At the ML-DFT (r2SCAN) level, hexagonal Hf₅In₃ [P6₃/mcm] shows a shear modulus G of 56 GPa.

According to ML-r2SCAN with HSE06's shift, amorphous 65.8SiO₂·26.6Nb₂O₅·7.6BaO (remark: a learned potential made the glass; this method failed a lab check) has a predicted Tauc-plot optical bandgap of 4.59 eV.

According to ML-HSE06+SOC, the Mg₀.₀₆₂₅Cd₀.₀₆₂₅Zn₀.₈₇₅O/Zn₀.₈₇₅Mg₀.₁₂₅O heterojunction, strained to ZnO (0001) (remark: this method failed a lab check) has a valence band offset of Mg₀.₀₆₂₅Cd₀.₀₆₂₅Zn₀.₈₇₅O with respect to Mg₀.₁₂₅Zn₀.₈₇₅O of 0.08 eV.

According to ML-r2SCAN+rVV10, triclinic Na₂AlFe₂HgCl₃₂ [P1̄] (temperature: 300) has an isotopically pure average lattice thermal conductivity at 300 K (r2SCAN, BTE) of 0.44 W m⁻¹ K⁻¹.